Machine-learning estimates, not calculations

| formula | system | functional | remark | result |
|---|---|---|---|---|
| monoclinic HfO2 | Sn on Hf's site next to interstitial N | surrogate HSE06 | shallow levels aren't counted | ε(-3/-5) − E_V 5.12 eV |
| anatase TiO2 | La substituting for Ti next to the B-on-Ti substitution | ML-predicted HSE06 | shallow levels aren't counted | transition level above valence band (+1/0) 0.86 eV |